Properties predicted by machine learning for possibly hypothetical materials

When BeO(11−20) with a Cu(001) overlayer is calculated with ML-r2SCAN+rVV10 with HSE06 band edges, the Schottky barrier to the conduction band is 4.98 eV. When BaO(001) with a Cu(111) overlayer is calculated with ML-r2SCAN+rVV10 with HSE06 band edges, the Schottky barrier to the conduction band is 1.69 eV. When CoAl(110) on Zr-ended SrZrO3(101) (orthorhombic perovskite structure) is calculated with ML-r2SCAN+rVV10 with HSE06 band edges, the Schottky barrier to the conduction band is 2.04 eV. When La₂SiO₅(100) with an Os(0001) overlayer is calculated with ML-r2SCAN+rVV10 with HSE06 band edges, the Schottky barrier to the conduction band is 3.06 eV. When Ru(0001) on LaGaO3(120) (orthorhombic perovskite structure) is calculated with ML-r2SCAN+rVV10 with HSE06 band edges, the Schottky barrier to the conduction band is 2.49 eV. When Nb(110) on Sn-ended CaSnO3(010) (orthorhombic perovskite structure) is calculated with ML-r2SCAN+rVV10 with HSE06 band edges, the Schottky barrier to the conduction band is 0.61 eV. We ran ML-r2SCAN+rVV10 with HSE06 band edges on SrO-terminated SrTiO₃(001) with an Ag(111) overlayer and found that its Schottky barrier to the conduction band is 1.64 eV. We ran ML-r2SCAN+rVV10 with HSE06 band edges on Y₂SiO₅(−111) with a Cu₃Au(111) overlayer and found that its Schottky barrier to the conduction band is 3.21 eV. We ran ML-r2SCAN+rVV10 with HSE06 band edges on Sb(0001) on Zr-ended SrZrO3(101) (orthorhombic perovskite structure) and found that its Schottky barrier to the conduction band is 2.84 eV. We ran ML-r2SCAN+rVV10 with HSE06 band edges on La₂SiO₅(100) with a Zn(0001) overlayer and found that its Schottky barrier to the conduction band is 2.53 eV. When Sb(0001) on MgGa2O4(001) (spinel structure) is calculated with ML-r2SCAN+rVV10 with HSE06 band edges, the Schottky barrier to the conduction band is 1.91 eV. When Au(111) on Ta3N5(011) (pseudobrookite structure) is calculated with ML-r2SCAN+rVV10 with HSE06 band edges, the Schottky barrier to the conduction band is 0.28 eV. When baddeleyite-structured ZrO₂(−111) with an Al₃Sc(111) overlayer is calculated with ML-r2SCAN+rVV10 with HSE06 band edges, the Schottky barrier to the conduction band is 1.15 eV. We ran ML-r2SCAN+rVV10 with HSE06 band edges on YAlO₃(100) with a W(110) overlayer and found that its Schottky barrier to the conduction band is 2.98 eV. We ran ML-r2SCAN+rVV10 with HSE06 band edges on Nb(110) on Sc2Si2O7(110) (thortveitite structure) and found that its Schottky barrier to the conduction band is 1.55 eV. We ran ML-r2SCAN+rVV10 with HSE06 band edges on YOF(0001) with an Ag(001) overlayer and found that its Schottky barrier to the conduction band is 2.90 eV. We ran ML-r2SCAN+rVV10 with HSE06 band edges on BaO(110) with an In(101) overlayer and found that its Schottky barrier to the conduction band is 0.39 eV. We ran ML-r2SCAN+rVV10 with HSE06 band edges on Y₂Si₂O₇(111) with an Ir(001) overlayer and found that its Schottky barrier to the conduction band is 2.97 eV. We ran ML-r2SCAN+rVV10 with HSE06 band edges on NaF(001) with a Li(110) overlayer and found that its Schottky barrier to the conduction band is 1.55 eV. We ran ML-r2SCAN+rVV10 with HSE06 band edges on BaO(001) with a Ru(0001) overlayer and found that its Schottky barrier to the conduction band is 1.53 eV. We ran ML-r2SCAN+rVV10 with HSE06 band edges on Ag(001) on BeO(11−20) (wurtzite structure) and found that its Schottky barrier to the conduction band is 4.81 eV. When β-silicon nitride-structured Si₃N₄(10−10) with a Fe(110) overlayer is calculated with ML-r2SCAN+rVV10 with HSE06 band edges, the Schottky barrier to the conduction band is 3.35 eV. We ran ML-r2SCAN+rVV10 with HSE06 band edges on KCl(110) with a Ca(111) overlayer and found that its Schottky barrier to the conduction band is 1.00 eV. We ran ML-r2SCAN+rVV10 with HSE06 band edges on SrO(110) with a Sb(0001) overlayer and found that its Schottky barrier to the conduction band is 1.74 eV. When LaPO₄(001) with a Re(0001) overlayer is calculated with ML-r2SCAN+rVV10 with HSE06 band edges, the Schottky barrier to the conduction band is 3.13 eV. We ran ML-r2SCAN+rVV10 with HSE06 band edges on Pt3Sn(111) on B2O3(01−11) (trigonal boria structure) and found that its Schottky barrier to the conduction band is 3.78 eV. We ran ML-r2SCAN+rVV10 with HSE06 band edges on Rh(111) on In2O3(110) (bixbyite structure) and found that its Schottky barrier to the conduction band is 0.09 eV. We ran ML-r2SCAN+rVV10 with HSE06 band edges on Ir(111) on BeO(10−10) (wurtzite structure) and found that its Schottky barrier to the conduction band is 5.95 eV. We ran ML-r2SCAN+rVV10 with HSE06 band edges on Pd(111) on SrO(110) (rock salt structure) and found that its Schottky barrier to the conduction band is 2.37 eV. When ZnAl₂O₄(001) with an AgMg(110) overlayer is calculated with ML-r2SCAN+rVV10 with HSE06 band edges, the Schottky barrier to the conduction band is 1.72 eV. We ran ML-r2SCAN+rVV10 with HSE06 band edges on PbF₂(111) with a Ca(001) overlayer and found that its Schottky barrier to the conduction band is 1.40 eV. We ran ML-r2SCAN+rVV10 with HSE06 band edges on BaO-terminated BaTiO₃(001) with a Ga(010) overlayer and found that its Schottky barrier to the conduction band is 1.30 eV.